A fitted model's guesses for known or invented materials (not simulated directly)

amorphous (Ta2O5)0.55(Sc2O3)0.25(Al2O3)0.2 by ML-r2SCAN+rVV10 (remark: a learned potential made the glass) => formation energy -3.25 eV/atom
bilayer PdTeO3 by ML-r2SCAN+rVV10 (remark: this method failed a lab check) => work of separation 0.564 J/m²
Ni-Pt-Pd compound Ni₂Pt₃Pd₄ (C2/m) by ML-r2SCAN => formation energy -0.04 eV/atom
Li-Sr-Al compound Li₅Sr₂Al₅ (P-31m) by ML-HSE06 => estimated band gap 0.00 eV
Cu₁₆PbMg₇Ge₈O₃₂(1 1 2) (I-4) by ML-r2SCAN => surface energy 0.77 J/m2
cesium potassium gold sulfide (Cs₃KAu₆S₅) (Pnma) by ML-r2SCAN+rVV10 => hole mass 3.19 m_e
manganese gallium oxide (Mn₃Ga₂O₈) (C2/m) by ML-r2SCAN+U => estimated band gap 1.12 eV
InAlAs (In content 18.75%)/AlGaAs (Al content 56.25%) heterojunction (substrate: AlP(001)) by ML-HSE06 with spin–orbit coupling (remark: this method failed a lab check) => hole barrier from the first layer into the second -0.07 eV
LaTeF (P-6m2) by ML-r2SCAN (remark: without LO-TO splitting) => highest zone-center phonon frequency 265 cm-1
hexagonal Ti(0001) covered by tetragonal NbPd₃(112) by ML-r2SCAN+rVV10 (remark: this method failed a lab check) => work of separation 4.84 J/m²
yttrium scandium oxide (Y₃ScO₆) (Cmc2₁), at 300 K by ML-r2SCAN => isotopically pure lattice thermal conductivity 4.5 W/(m K)
amorphous Zr63La37 oxide by ML-r2SCAN+rVV10 (remark: a learned potential made the glass) => Young's modulus 111 GPa